# Values estimated by a neural network for possibly hypothetical materials (not first-principles results)

Q: What does ML-DFT (r2SCAN) give for Rh₄PtGa₅ (R32)?
A: The luminous transmittance of a 10 nm thick film is 25.5 %.

Q: What does ML-r²SCAN+U and HSE06 give for BaZnSnWO6 (R3m)?
A: The longitudinal piezoelectric d constant maximised over direction is 26.2 pC/N.

Task: estimate the ML-DFT (r2SCAN) result for Sr₁₅P₂₂Pd₇Au₂ (F-43m).
Answer: density ρ 4.84 g/cm³

Task: estimate the ML-hybrid DFT (HSE06) result for KCa₂RuTc₂O₉ (I4/mmm).
Answer: magnetization 0.003 T